Neural-network predictions for materials that may not exist

ML-DFT-r2SCAN predicts that triclinic Ca3CdPdCSeN2 in P-1 has an electronic permittivity by r2SCAN of 7.23.

ML-r2SCANh gives orthorhombic CeTi6O14 in Pmm2 an electronic permittivity of 5.69.

ML-DFT-r2SCAN predicts that monoclinic Mg2BeCdSi4As8 in C2/m has an electronic permittivity by r2SCAN of 10.0.

ML-DFT-HSE06 predicts that monoclinic Ba2RaAg6Se4S2 in Cc has an electronic permittivity of 6.43.

ML-DFT-r2SCAN predicts that AgBeAlO3 in P3m1 has an electronic permittivity of 4.61.

ML-DFT-HSE06 gives rhombohedral Na9CoGe6O18 in R3c an electronic permittivity of 2.77.

ML-DFT-r2SCAN gives cubic Lu6V2Si7O27 in Fd-3m an electronic permittivity of 4.25.

ML-HSE06, on the structure from r2SCAN predicts that orthorhombic Bi24O33(PO4)2 in P222 has an electronic permittivity in HSE06 of 5.13.

ML-r2SCAN and r2SCAN+rVV10 gives monoclinic HgTeS3 in P2_1 an electronic permittivity of 7.58.

ML-DFT-r2SCAN predicts that RbAu(SO4)2 in P-1 has an electronic permittivity by r2SCAN of 3.00.

ML-DFT-r2SCAN predicts that triclinic SrCu2SnSe4 in P-1 has an electronic permittivity by r2SCAN of 9.5.

ML-DFT-r2SCAN predicts that monoclinic Cs3YF6 in P2_1/c has an electronic permittivity by r2SCAN of 2.15.

ML-DFT-r2SCAN gives SrCaI4 in P2/c an electronic permittivity by r2SCAN of 3.41.

ML-HSE06, on the structure from r2SCAN+U predicts that monoclinic K4U3PuO12 in P2_1/c has an electronic permittivity of 3.98.

ML-DFT-HSE06 predicts that tetragonal K2MgZn6Se4S4 in P4mm has an electronic permittivity of 4.84.

ML-DFT-HSE06 gives Li6Nb2V2NiO13 in P-3c1 an electronic permittivity of 4.42.